Machine-learning estimates, not calculations

According to ML-estimated HSE06 hybrid DFT, interstitial Cu next to interstitial F in MgO (space group Fm-3m) (remark: shallow levels aren't counted) has a transition level above valence band (+2/+1) of 0.83 eV. According to ML-HSE06 hybrid DFT, a defect pair of a Fe interstitial and a La dopant on a Hf site in ferroelectric orthorhombic HfO$_2$ has a binding energy (positive if they attract) (Fermi level at mid-gap) of 0.44 eV. According to ML-predicted HSE06 hybrid DFT, a defect pair of an O dopant on a Si site and a F dopant on a C site in 4H-SiC has a binding energy (positive if they attract) (F_C(+1) + O_Si(+1) → F_C–O_Si(+2)) of 3.1 eV. At the ML-predicted HSE06 hybrid DFT level, C on O's site next to In on Zr's site in monoclinic ZrO2 (space group P21/c) shows a binding energy (positive if they attract) (C_O(+1) + In_Zr(-1) → C_O–In_Zr(0)) of 0.71 eV. At the ML-predicted r2SCAN meta-GGA level, interstitial Fe diffusion in zircon-type HfSiO$_4$ (q=+2) shows a migration barrier of 0.55 eV. At the ML-HSE06 hybrid DFT level, interstitial Pt diffusion in zinc-blende GaSb (q=+2) shows a migration barrier of 0.76 eV. According to surrogate HSE06 hybrid DFT, La on Al's site next to interstitial Fe in alpha-Al2O3 (space group R-3c) (remark: shallow levels aren't counted) has a transition level above valence band (+2/+1) of 3.26 eV. According to ML-estimated HSE06 hybrid DFT, a defect pair of a Be interstitial and a N dopant on an O site in β-Ga$_2$O$_3$ (space group C2/m) (remark: shallow levels aren't counted) has a transition level above valence band (+3/+1) of 0.94 eV. At the ML-predicted HSE06 hybrid DFT level, Mn on Sr's site next to Si on Sr's site in tetragonal SrTiO3 (space group I4/mcm) (remark: shallow levels aren't counted) shows a transition level below conduction band (+1/-1) of 0.34 eV. According to ML-estimated HSE06 hybrid DFT, a defect pair of a Se dopant on a N site and a C dopant on a N site in wurtzite GaN has a binding energy (positive if they attract) (C_N(-1) + Se_N(+1) → C_N–Se_N(0)) of 0.5 eV. According to ML-estimated HSE06 hybrid DFT, a defect pair of a Na interstitial and a H interstitial in bixbyite In$_2$O$_3$ (space group Ia$\bar{3}$) has a binding energy (positive if they attract) (H_i(+1) + Na_i(+1) → H_i–Na_i(+2)) of -0.21 eV. According to ML-predicted HSE06 hybrid DFT, interstitial Al diffusion in bulk 2H-MoS$_2$ (q=+3) has a migration barrier of 1.23 eV. At the surrogate HSE06 hybrid DFT level, Be on Sn's site next to Y on Sn's site in rutile SnO2 (space group P42/mnm) (remark: shallow levels aren't counted) shows a transition level below conduction band (0/-1) of 1.64 eV. According to ML-estimated HSE06 hybrid DFT, a defect pair of a Cr interstitial and substitutional Al in Ge-I has a binding energy (positive if they attract) (Al_Ge(-1) + Cr_i(+1) → Al_Ge–Cr_i(0)) of 0.58 eV. At the ML-estimated HSE06 hybrid DFT level, a defect pair of a Ga dopant on an O site and a C dopant on an O site in low quartz (SiO$_2$) (remark: shallow levels aren't counted) shows a transition level above valence band (-2/-3) of 7.03 eV. According to ML-r2SCAN meta-GGA, interstitial Sb diffusion in bulk 2H-WS$_2$ (q=0) has a migration barrier of 0.95 eV. At the ML-predicted HSE06 hybrid DFT level, a defect pair of a N interstitial and substitutional As in cubic diamond (C) (remark: shallow levels aren't counted) shows a transition level below conduction band (+1/0) of 3.51 eV. At the ML-HSE06 hybrid DFT level, interstitial Ti diffusion in β-Si$_3$N$_4$ (q=+4) shows a migration barrier of 0.64 eV. At the ML-estimated r2SCAN meta-GGA level, Ca-vacancy-assisted migration of Ca-site Ni in fluorite-type CaF$_2$ (q=-1) shows a migration barrier of 2.14 eV. According to ML-estimated HSE06 hybrid DFT, a defect pair of an O interstitial and a H interstitial in zincite (ZnO) has a binding energy (positive if they attract) (between neutral defects) of 0.31 eV. At the ML-HSE06 hybrid DFT level, a defect pair of a Sn dopant on an Al site and a Be dopant on an Al site in w-AlN (remark: shallow levels aren't counted) shows a transition level below conduction band (+1/0) of 5.14 eV. According to ML-estimated HSE06 hybrid DFT, a defect pair of a C interstitial and a Cl dopant on an O site in rutile TiO$_2$ (space group P4$_2$/mnm) has a binding energy (positive if they attract) (Cl_O(+1) + C_i(+1) → Cl_O–C_i(+2)) of -0.1 eV. At the ML-estimated HSE06 hybrid DFT level, a defect pair of a P dopant on a Si site and an I dopant on an O site in sinoite (Si$_2$N$_2$O) shows a binding energy (positive if they attract) (I_O(+1) + P_Si(+1) → I_O–P_Si(+2)) of -0.6 eV. According to ML-predicted HSE06 hybrid DFT, a defect pair of a Sc dopant on a Si site and a La dopant on a Zr site in zircon-type ZrSiO$_4$ (remark: shallow levels aren't counted) has a transition level above valence band (+1/0) of 0.26 eV. At the ML-predicted HSE06 hybrid DFT level, a defect pair of a P dopant on a Ga site and an In dopant on a Ga site in zinc-blende GaAs (space group F$\bar{4}$3m) shows a binding energy (positive if they attract) (In_Ga(0) + P_Ga(0) → In_Ga–P_Ga(0)) of 0.15 eV. At the estimated HSE06 hybrid DFT level, C on Si's site next to Sc on Ge's site in zinc-blende SiGe (space group F-43m) (an ordered alloy) shows a binding energy (positive if they attract) (C_Si(0) + Sc_Ge(-1) → C_Si–Sc_Ge(-1)) of 0.67 eV. According to estimated r2SCAN meta-GGA, Ta-vacancy-assisted migration of Ta-site La in rock-salt TaC has a migration barrier of 5.16 eV. According to surrogate HSE06 hybrid DFT, a defect pair of an Y dopant on a Ga site and a Ba dopant on a Zn site in ZnGaInO$_4$ (space group P2/m) (alloy in an ordered configuration) has a binding energy (positive if they attract) (Ba_Zn(+1) + Y_Ga(0) → Ba_Zn–Y_Ga(+1)) of 0.16 eV. At the ML-estimated r2SCAN meta-GGA level, Pt-vacancy-assisted migration of Pt-site Ta in fcc Pt shows a migration barrier of 1.51 eV. At the ML-HSE06 hybrid DFT level, a defect pair of a vanadium interstitial and a Cl interstitial in diamond cubic Si (space group Fd$\bar{3}$m) shows a binding energy (positive if they attract) (Cl_i(0) + vanadium_i(0) → Cl_i–vanadium_i(0)) of 1.41 eV. At the estimated HSE06 hybrid DFT level, a defect pair of a N interstitial and a Fe dopant on a Hf site in ordered Hf$_{0.5}$Zr$_{0.5}$O$_2$ (space group Pc) (alloy in an ordered configuration) (remark: shallow levels aren't counted) shows a transition level above valence band (-2/-3) of 3.47 eV. According to ML-r2SCAN meta-GGA, Co migration by the interstitial mechanism in GeO2 (space group P42/mnm) (rutile, charge +1) has a migration barrier of 0.51 eV.